Q: What does ML-r2SCAN give for a neutral Si vacancy in Cu20Be6Si (Fm-3m) (Si-rich)?
A: The formation energy is 1.59 eV.